Neural-network predictions for materials that may not exist (not simulated directly)

Within ML-DFT (r2SCAN), a largely disordered AuRu/Al2O3 stack, with 7 O/nm² at the interface (remark: a learned potential made the glass; this method failed a lab check) is found to have an effective workfunction Φ_eff of 6.40 eV.
Within ML-DFT (r2SCAN), a NbZr/ZrO2 stack (remark: a learned potential made the glass; this method failed a lab check) is found to have an effective workfunction Φ_eff of 3.78 eV.
Sb3Be on amorphous Al2O3 was studied in ML-DFT (r2SCAN) (remark: a learned potential made the glass; this method failed a lab check), where its effective workfunction Φ_eff equals 4.13 eV.
a Sb3Pb/Al2O3 stack, with 4.5 O/nm² at the interface was studied in ML-DFT (r2SCAN) (remark: a learned potential made the glass; this method failed a lab check), where its effective workfunction Φ_eff equals 4.98 eV.
Within ML-DFT (r2SCAN), a largely disordered Zn3Nb/HfSiO4 stack (remark: a learned potential made the glass; this method failed a lab check) is found to have an effective workfunction Φ_eff of 4.10 eV.
a ScW/SiO2 stack was studied in ML-DFT (r2SCAN) (remark: a learned potential made the glass; this method failed a lab check), where its effective workfunction Φ_eff equals 3.32 eV.
Within ML-DFT (r2SCAN), SbTi on amorphous SiO2 (remark: a learned potential made the glass; this method failed a lab check) is found to have an effective workfunction Φ_eff of 4.35 eV.
PtNb on amorphous HfO2 was studied in ML-DFT (r2SCAN) (remark: a learned potential made the glass; this method failed a lab check), where its effective workfunction Φ_eff equals 4.05 eV.